# Learned estimates of DFT results for possibly hypothetical materials

ML-r2SCAN gives Pa2Te8As3RuPt6(100) in #123 a work function of 4.64 eV.